According to ML-r²SCAN+U, tetragonal IrGe<sub>2</sub>O<sub>6</sub> in #136 has a vibrational Helmholtz free energy at 50 K of 79.8 meV per atom.
At the ML-r²SCAN shifted to the HSE06 gap level, tetragonal SrAgTeF in #129 shows a Δn(λ → ∞) of 0.054.
According to ML-r2SCAN meta-GGA, rhombohedral Ba<sub>3</sub>Ho<sub>2</sub>Sc<sub>2</sub>AgAsO<sub>10</sub> in #166 has an atomisation energy per atom of 5.96 eV atom⁻¹.
At the ML-r2SCAN meta-GGA level, Nb2PdIr in P-43m shows a solar absorptance of an opaque sample of 33.6 %.
According to ML-r²SCAN+rVV10, a (011)-oriented surface of triclinic YPO<sub>3</sub>S in #2 has a position of filled surface states above the valence band edge of 0.299 eV.
According to ML-r2SCAN meta-GGA, orthorhombic Sr<sub>2</sub>RhPdAl<sub>4</sub> in #38 has a −Re(ε)/Im(ε) at a wavelength of 633 nm of 0.75.
At the ML-r²SCAN+rVV10 level, RhTe3 in Cmcm shows a volume-normalized absorption cross section of a small nanosphere in water (400–700 nm) of 13.1 μm²/μm³.
According to ML-r2SCAN meta-GGA, IrAu5As in P4/mmm has a product of resistivity and electron mean free path along the least favourable axis of 13.2 ×10⁻¹⁶ Ω m².
At the ML-r2SCAN meta-GGA level, tetragonal PdSe<sub>2</sub> (palladium diselenide) in #140 shows a v<sub>t</sub> of 1.75 km/s.
According to ML-r2SCAN meta-GGA, monoclinic Ge<sub>7</sub>Si in #6 has a ΣI_IR of 70 km/mol.
According to ML-r2SCAN meta-GGA, triclinic Ti<sub>3</sub>Al<sub>3</sub>Zn<sub>6</sub>Ga<sub>5</sub>Au<sub>8</sub> in #2 has an energy of the lowest plasmon mode of 13.3 eV.
At the ML-r²SCAN+rVV10 level, monoclinic Th<sub>4</sub>RuSeS<sub>2</sub> in #10 shows a √⟨v_F²⟩ of 3.41 ×10⁵ m/s.
According to ML-r²SCAN+rVV10, trigonal MgBi<sub>4</sub>Ru<sub>3</sub>Se<sub>13</sub> in #143 has an atomisation energy per atom of 3.66 eV atom⁻¹.
According to ML-r2SCAN meta-GGA, orthorhombic Sb<sub>5</sub>Co<sub>6</sub>Al in #71 has a volume-normalized absorption cross section of a small nanosphere in water (700–1350 nm) of 5.49 μm²/μm³.
At the ML-r2SCAN meta-GGA level, RbNaCaLu4O8 in P21/m shows an atomisation energy per atom of 6.23 eV atom⁻¹.
According to ML-r2SCAN meta-GGA, monoclinic K<sub>3</sub>TiAlAg<sub>8</sub> in #8 has a vibrational Helmholtz free energy at 200 K of -17.9 meV per atom.